Surrogate-model predictions

When Nb2AlC (0001) [P6_3/mmc] covered by Mo2B (001) [I4/mcm] is calculated with ML-r2SCAN+rVV10, the ideal work of separation (W_sep) is 5.3 J/m².